Estimates for ideal, clean interfaces

We ran ML-estimated r2SCAN+rVV10 on Pm-3m VRh3(110) on Fm-3m Rh(110) and found that its work of separation is 6.5 J/m².
When P-421c Pd4S(001) on I4/mcm Nb5Ge3(211) is calculated with ML-estimated r2SCAN+rVV10, the work of separation is 4.4 J/m².
When LaGa2(10-12) with a Ta(110) overlayer is calculated with ML-estimated r2SCAN+rVV10, the work of separation is 2.8 J/m².
We ran ML-estimated r2SCAN+rVV10 on Ti(10-10) with a HfH2(101) overlayer and found that its work of separation is 3.4 J/m².
When ScTaO4(010) with an YbIn(110) overlayer is calculated with ML-estimated r2SCAN+rVV10 (remark: this method failed a lab check: work of separation), the work of separation is 1.6 J/m².
When NbGe2(10-11) with a Sn(110) overlayer is calculated with ML-estimated r2SCAN+rVV10, the work of separation is 1.7 J/m².
When Er(10-11) with an Al(110) overlayer is calculated with ML-estimated r2SCAN+rVV10, the work of separation is 2.7 J/m².
We ran ML-estimated r2SCAN+rVV10 on Fm-3m Au(100) on Fm-3m K2Se(110) (remark: this method failed a lab check: work of separation) and found that its work of separation is 0.9 J/m².
We ran ML-estimated r2SCAN+rVV10 on tetragonal zirconia-structured HfO2(001) with a Pb(111) overlayer (remark: this method failed a lab check: a work of adhesion's change between two substrates) and found that its work of separation is 0.4 J/m².
When Pbcn V2C(110) on Fm-3m ThGe(100) is calculated with ML-estimated r2SCAN+rVV10, the work of separation is 3 J/m².
We ran ML-estimated r2SCAN+rVV10 on Pb(100) with a Mo3Al2C(100) overlayer and found that its work of separation is 2.1 J/m².
We ran ML-estimated r2SCAN+rVV10 on P63/mmc Ti2InN(0001) on P-3m1 Ge2As2Te5(0001) (remark: this method failed a lab check: work of separation) and found that its work of separation is 2.4 J/m².
When Al(001) on YAlO3(001) (orthorhombic perovskite structure) is calculated with ML-estimated r2SCAN+rVV10 (remark: this method failed a lab check: a work of adhesion's change between two substrates), the work of separation is 1.4 J/m².
When Pm-3m TmAu(110) on I-42d SiO2(110) is calculated with ML-estimated r2SCAN+rVV10 (remark: this method failed a lab check: work of separation), the work of separation is 2.4 J/m².
When Nb3S4(10-10) with a PrPt2(110) overlayer is calculated with ML-estimated r2SCAN+rVV10, the work of separation is 2.1 J/m².
When Fd-3m LaRu2(100) on Fm-3m ScS(100) is calculated with ML-estimated r2SCAN+rVV10, the work of separation is 1.9 J/m².
We ran ML-estimated r2SCAN+rVV10 on CaWO4(001) with a Hf(0001) overlayer (remark: this method failed a lab check: a work of adhesion's change between two substrates) and found that its work of separation is 2.2 J/m².
When HfS2(0001) with a TiPtSn(110) overlayer is calculated with ML-estimated r2SCAN+rVV10, the work of separation is 0.8 J/m².
When Fd-3m LaRu2(100) on F-43m GaAs(100) is calculated with ML-estimated r2SCAN+rVV10 (remark: this method failed a lab check: work of separation), the work of separation is 3.5 J/m².
We ran ML-estimated r2SCAN+rVV10 on BaF2(110) with a Pd(001) overlayer (remark: this method failed a lab check: a work of adhesion's change between two substrates) and found that its work of separation is 0.5 J/m².
When I4/mmm NbPd3(112) on Pmmn RuB2(110) is calculated with ML-estimated r2SCAN+rVV10, the work of separation is 4.1 J/m².
We ran ML-estimated r2SCAN+rVV10 on cubic ZrO2(110) with a Ni3Ge(100) overlayer (remark: this method failed a lab check: work of separation) and found that its work of separation is 1.9 J/m².
When Si2N2O(110) with a TiSi2(001) [Fddd] overlayer is calculated with ML-estimated r2SCAN+rVV10 (remark: this method failed a lab check: work of separation), the work of separation is 2.1 J/m².
When Im-3m Nb(111) on P63/mmc Ho(10-11) is calculated with ML-estimated r2SCAN+rVV10, the work of separation is 3.3 J/m².
When CaI2(0001) with a HoMg(100) overlayer is calculated with ML-estimated r2SCAN+rVV10 (remark: this method failed a lab check: work of separation), the work of separation is 0.4 J/m².
We ran ML-estimated r2SCAN+rVV10 on Cu(110) with an Ir2P(110) overlayer and found that its work of separation is 3.1 J/m².
When TlSbTe2(0001) with a TaNi2(001) overlayer is calculated with ML-estimated r2SCAN+rVV10 (remark: this method failed a lab check: work of separation), the work of separation is 1.9 J/m².
We ran ML-estimated r2SCAN+rVV10 on Cu2GeTe3(010) with a MoP(0001) overlayer and found that its work of separation is 2.7 J/m².
When CeO2(111) with an AgMg(110) overlayer is calculated with ML-estimated r2SCAN+rVV10 (remark: this method failed a lab check: a work of adhesion's change between two substrates), the work of separation is 1.5 J/m².
We ran ML-estimated r2SCAN+rVV10 on MgWO4(110) with a PdCoO2(0001) overlayer (remark: this method failed a lab check: work of separation) and found that its work of separation is 1.6 J/m².
When Na3P(0001) with a Zr5Al3C(0001) overlayer is calculated with ML-estimated r2SCAN+rVV10 (remark: this method failed a lab check: work of separation), the work of separation is 1.7 J/m².
We ran ML-estimated r2SCAN+rVV10 on MoO3(100) with a Rh(001) overlayer (remark: this method failed a lab check: a work of adhesion's change between two substrates) and found that its work of separation is 1.3 J/m².